Surrogate-model predictions

At the estimated hybrid DFT (HSE06) level, the (V_Hf + K_Hf) complex in monoclinic HfO2 [#14] (remark: shallow levels aren't counted) shows an ε(-3/-1) − Ev of 2.04 eV.

At the surrogate hybrid DFT (HSE06) level, the (Re_Ga + Al_Ga) complex in wurtzite GaN [#186] shows a binding energy of the complex for n-type limit, EF = Ec (positive if bound) of 0.02 eV.

According to ML-predicted hybrid DFT (HSE06), the (P_O + Cd_Si) complex in HfSiO4 [#141] (remark: shallow levels aren't counted) has an ε(+2/+3) − Ev of 2.08 eV.

At the ML-predicted hybrid DFT (HSE06) level, carbon hopping between interstitial positions in θ-Al2O3 (4+ charge state) shows a migration barrier of 1.7 eV.

According to estimated hybrid DFT (HSE06), the (O_i + Fe_i) complex in diamond cubic Si [#227] has a binding energy of the complex for n-type limit, EF = Ec (positive if bound) of 0.43 eV.

According to ML-hybrid DFT (HSE06), Al on C's site next to O on C's site in 4H-SiC [P63mc] has a binding energy of the complex for neutral defects (positive if bound) of 2.28 eV.

According to surrogate hybrid DFT (HSE06), the complex formed by a Cl-on-N substitution and a Zn-on-B substitution in cubic BN [F-43m] (remark: shallow levels aren't counted) has an Ec − ε(-1/+1) of 0.26 eV.

At the ML-hybrid DFT (HSE06) level, the (Co_i + Si_Ga) complex in CuAu-type In0.5Ga0.5As (chemically ordered alloy) shows a binding energy of the complex for p-type limit, EF = Ev (positive if bound) of -0.41 eV.

At the surrogate hybrid DFT (HSE06) level, Sc on Zr's site next to Ti on Hf's site in HfZrO4 [Pc] (an ordered alloy) shows a binding energy of the complex for (Sc_Zr-Ti_Hf)^{-2} from Sc_Zr^{-1} + Ti_Hf^{-1} (positive if bound) of -0.1 eV.

According to ML-predicted hybrid DFT (HSE06), the (Be_i + S_O) complex in alpha-quartz SiO2 has a binding energy of the complex for neutral defects (positive if bound) of 0.35 eV.

At the ML-hybrid DFT (HSE06) level, the (Fe_i + V_Ga) complex in ZnGaInO4 [#10] (chemically ordered alloy) shows a binding energy of the complex for (V_Ga-Fe_i)^{+3} from V_Ga^{0} + Fe_i^{+3} (positive if bound) of 3.06 eV.

According to ML-predicted hybrid DFT (HSE06), the (V_Ge + Te_Ge) complex in diamond-cubic Ge (remark: shallow levels aren't counted) has a donor ionization energy (0/+1) of 0.73 eV.